Output of a DFT surrogate for materials that may not exist (not simulated directly).

[ML-r2SCAN+rVV10] amorphous Se-Ga (34 at.% Ga, balance Se) (remark: a learned potential made the glass): Young's modulus = 28.6 GPa
[ML-r2SCAN, from the Fermi surface] Sr2Ga9 (Cmcm): mean plasma frequency = 3.98 eV
[ML-DFT-r2SCAN] titanium trialuminide (TiAl3) (R-3m), Al–Ti antisite pair, charge: 0: energy to exchange two nearby atoms = 1.62 eV
[ML-r2SCAN with HSE06 band edges] NiP on Si(111), with segregated S (remark: this method failed a lab check): electron barrier = 0.38 eV
[ML-r2SCAN with HSE06 band edges] orthorhombic AGS, silicon-on-silver substitution (SiAg), under the most favorable growth conditions for the defect (remark: further charges may be stable): formation energy with Fermi level in mid gap = 1.70 eV
[ML-r2SCAN+rVV10] Nb2CS2–single-layer SnSe interface: unrelaxed work of separation = 0.43 J/m²
[ML-r2SCAN+rVV10] Cu3Au(111) bonded to scheelite-type LiYF4(112) (remark: this method failed a lab check): work of separation = 0.44 J/m²
[ML-DFT-HSE06] ScSiTe3 (P-31m), palladium-on-tellurium substitution (PdTe) (remark: further charges may be stable): transition level above valence band (0/-1) = 0.75 eV
[ML-r2SCAN, averaged at 300 K, over all directions] Li3YBi2S6 (C2/m): mean hole mass = 0.58 mₑ
[ML-DFT-r2SCAN] SrYNb4In2 (P-6m2): plasma frequency = 3.21 eV
[ML-r2SCAN+rVV10 with HSE06 band edges] Fm-3m Al(100) on I-42d CuAlS2(110) (remark: this method failed a lab check): electron barrier = 1.45 eV
[ML-DFT-HSE06] GaAsO4 (Imma), interstitial As (remark: further charges may be stable): transition level above valence band (+1/0) = 4.12 eV